Estimates, from a fitted model

Using Al0.9In0.1N? Its ML-estimated static relative permittivity is 8.
Assume the ML-estimated relative permittivity of NiO7Si2Zn2 is 9.
Short answer: ML-estimated low-frequency dielectric constant of V4SiS8 is 13.6.
The ML-estimated static permittivity of CdO3Zr at room temperature is 16.